Crystal & Symmetry & Method & Elastic modulus c11 [GPa] \\
\hline
V5W3 & No. 65 & ML-DFT-r2SCAN & 340 \\
VMnGa6 & No. 123 & ML-DFT-r2SCAN & 170 \\
Y4Fe2AgIr & No. 123 & ML-DFT-r2SCAN & 125 \\
Co2Sn3 & No. 15 & ML-DFT-r2SCAN & 158 \\